Approximate values from a learned model for possibly hypothetical materials (not calculations).

compound  theory  remark  result
amorphous S₅₃Si₁₉Te₁₆Sb₁₂  an ML model of a learned potential  -  density 3.02 g/cm³
In₀.₅Al₀.₅As₀.₁₂₅P₀.₈₇₅/Cd₀.₈₇₅Hg₀.₁₂₅S heterostructure, (001) orientation, at the in-plane lattice constant of GaAs  ML-HSE06 with spin–orbit coupling  this method failed a lab check  conduction band step from In₀.₅Al₀.₅As₀.₁₂₅P₀.₈₇₅ to Hg₀.₁₂₅Cd₀.₈₇₅S -0.98 eV